These calculated values have been blurred a little, so none is exact.

System: vacancy-assisted diffusion of substitutional iron on scandium sites in Sc2O3 (scandium sesquioxide) (Ia-3, bixbyite, -3 charge state, unpaired electrons: 5); functional: approximate HSE06; barrier to long-range migration in three dimensions: about 2.78 eV.
Evaluating the barrier to long-range migration in three dimensions for vacancy-assisted diffusion of substitutional nitrogen on arsenic sites in GaAs (gallium monoarsenide) (F-43m, zinc-blende, +1 charge state) with approximate r2SCAN gives 2.46 eV.
Approximate HSE06 E_mig within the (0 0 1) plane for Hf migration by the interstitial mechanism in MoS2 (P63/mmc, bulk 2H, charge 0) (remark: In r2SCAN a form with the displaced host atom further from the guest, or the host further rearranged, lies up to 0.3 eV below the lowest compact form; If the spin changes on the way, to 2 unpaired electrons, the barrier in r2SCAN could be as low as 1.14 eV): about 1.6 eV.
Applied to Sb migration by the interstitial mechanism in Ga2O3 (C2/m, β-phase, charge +3), approximate HSE06 gives the migration barrier height along [0 1 0] as about 1.04 eV.
The short answer is that the approximate r2SCAN barrier to long-range migration in three dimensions for diffusion of interstitial carbon in Cu (copper) (Fm-3m, fcc) is 1.35 eV.
The barrier to long-range migration in three dimensions for vacancy-assisted diffusion of substitutional indium on aluminum sites in AlAs (aluminium arsenide) (F-43m, zinc-blende, -3 charge state), according to approximate HSE06, is 1.58 eV.
The approximate r2SCAN functional places the E_mig within the (0 0 1) plane for B migration by the interstitial mechanism in LaAlO3 (R-3c, rhombohedral, charge +3) at 0.87 eV.
At the approximate r2SCAN level, the E_mig within the (0 0 1) plane for diffusion of interstitial nitrogen in MoS2 (moly disulfide) (P63/mmc, bulk 2H, neutral, unpaired electrons: 1) is 2.16 eV.
Estimated barrier to long-range migration in three dimensions for diffusion of interstitial hydrogen in GaSb (gallium(III) antimonide) (F-43m, zinc-blende, -1 charge state) (approximate r2SCAN): 0.8 eV.
